Surrogate-model predictions

## beta-Ga2O3 (C2/m), nearest-neighbour configuration of a single Cu interstitial and substitutional Fe on the Ga site
ML-predicted HSE06 results
remark: shallow levels aren't counted
energy of the +1/0 transition below the conduction band bottom: 1.03 eV